Compound, Space group, System, Theory, Remark, Result
K2O2·8H2O, C2/c, -, ML-r2SCAN+rVV10, -, incompressibility 27.2 GPa
MgNb2O6, Pbcn, "Li on Mg's site, in the growth that favours it most", ML-r2SCAN with HSE06 band edges, further charges may be stable, formation energy with the Fermi level at midgap 0.35 eV
Li4ZnSnBi2Te2, Pccm, temperature: 300, ML-r2SCAN meta-GGA, -, "isotope-pure κ_ph at T = 300 K, averaged over directions (BTE, r2SCAN) 1.89 W/mK"
Mg16InIrW, Imma, (001) facet, ML-r2SCAN meta-GGA, -, vacuum work function 3.62 eV